Estimated by a model fitted to DFT

Within ML-predicted r²SCAN+rVV10, cubic TmMg(100) on tetragonal Ta2Si(112) is found to have a work of separation (WoS) of 3.25 J m-2. Within ML-predicted r²SCAN+rVV10, tetragonal Pt3Ge(101) on trigonal CaMg2Bi2(0001) (remark: this method failed a lab check: work of separation) is found to have a work of separation (WoS) of 1.82 J m-2. Within ML-predicted r²SCAN+rVV10, Fd-3m LuIr2(100) on Pm-3n Nb3Au(111) is found to have a work of separation (WoS) of 4.86 J m-2. Within ML-predicted r²SCAN+rVV10, a Mo(110)/calcite-structured CaCO3(10−14) stack (remark: this method failed a lab check: a work of adhesion's change between two substrates) is found to have an interfacial cleavage energy of 0.99 J m-2. cubic Fe4N(100) on MgCu2-type NdPt2(110) was studied in ML-predicted r²SCAN+rVV10, where its work of separation (WoS) equals 3.57 J m-2. Within ML-predicted r²SCAN+rVV10, Pbcn W2C(010) on P4/mmm CoPt(101) is found to have a work of separation (WoS) of 4.72 J m-2. hexagonal Hf5Si3(10-10) on orthorhombic La2TiO5(100) was studied in ML-predicted r²SCAN+rVV10 (remark: this method failed a lab check: work of separation), where its work of separation (WoS) equals 2.14 J m-2. R-3m Sb(0001) on Fd-3m LaRh2(100) was studied in ML-predicted r²SCAN+rVV10, where its work of separation (WoS) equals 2.23 J m-2.